Calculated results with some random noise added

We ran approximate HSE06 on a single C atom replacing O and Y occupying one Hf site on neighbouring sites in monoclinic HfO2 and found that its binding energy for C_O(+1) + Y_Hf(-1) → C_O–Y_Hf(0) is 1.19 eV.